Estimates, from a fitted model

Columns: ML-estimated formation enthalpy [eV/atom]; ML-estimated mean atomic volume [Å³]; ML-estimated bulk modulus B [gigapascals]; ML-estimated Vickers hardness [HV]; ML-estimated highest phonon frequency [cm⁻¹]
KTl₃ = -0.17 31.2 22.4 42.4 110
Cl₆Cs₂ErRb = -2.50 35.4 17.8 57 278
TbZn₃ = -0.40 18.64 75 357 202
Cl₂₃Eu₃PbRb₁₂ = -2.24 34.9 16.5 83 266
K₀.₀₈Rb₀.₉₂Cl = -2.24 35.7 16.7 13.1 142
Al₃Cl₄I₉Mg₂ = -1.26 36.5 11.1 90 464
KSr₂ = 0.01 59.9 8.4 34.9 117
Al₇V = -0.15 16.08 97 334 389
Au₂Cd₂Pd₁₁ = -0.19 15.55 166 225 210
Al₃Y₅ = -0.46 26.2 62 353 265
Sb₃Ta₂ = -0.24 22.4 99 413 227
Br₃FeO₉ (P6₃, #173) = -0.27 14.90 33.9 265 892